Estimated by a model fitted to DFT

{"formula": "HfO2", "sg": "Pca21", "case": "Mg on Hf's site next to interstitial Ni", "xc": "ML-predicted HSE", "binding energy (positive if they attract) (Mg_Hf(-2) + Ni_i(0) → Mg_Hf–Ni_i(-2)) [eV]": 0.6}